# Estimates from a network trained on simulations for known or invented materials

## non-crystalline Hf19.6Al19.6O45N15.8
ML-DFT-r2SCAN results
remark: a learned potential made the glass
εs: 16

## amorphous Zr52Al28Si20 oxide
ML-DFT-r2SCAN results
remark: a learned potential made the glass
εs: 14

## non-crystalline Si37.3Sr4.6O15.7N42.4
ML-DFT-r2SCAN results
remark: a learned potential made the glass
εs: 9

## non-crystalline SiN:H (58 at.% Si, 22 at.% N and 20 at.% H, 2.172 g/cm3)
ML-DFT-r2SCAN results
remark: a learned potential made the glass
εs: 11

## amorphous Sn52Al24Si24 oxide
ML-DFT-r2SCAN results
remark: a learned potential made the glass
εs: 10

## non-crystalline Si32.6Y7.3In3O9.7N47.4
ML-DFT-r2SCAN results
remark: a learned potential made the glass
εs: 11

## non-crystalline BN:H (49 at.% B, 44 at.% N and 7 at.% H, 2.595 g/cm3)
ML-DFT-r2SCAN results
remark: a learned potential made the glass
εs: 8

## amorphous C52H34Si8N6 at 2.795 g/cm³
ML-DFT-r2SCAN results
remark: a learned potential made the glass
εs: 9

## non-crystalline Si24.4Mg15.6O51.7N8.4
ML-DFT-r2SCAN results
remark: a learned potential made the glass
εs: 7.0

## non-crystalline ZrSbSe (atomic ratio Zr:Sb:Se = 27:35:38)
ML-DFT-r2SCAN results
remark: a learned potential made the glass
εs: 27

## non-crystalline Te35O55.3N9.8
ML-DFT-r2SCAN results
remark: a learned potential made the glass
εs: 23

## non-crystalline Y22.6Pb21.7O55.7
ML-DFT-r2SCAN results
remark: a learned potential made the glass
εs: 19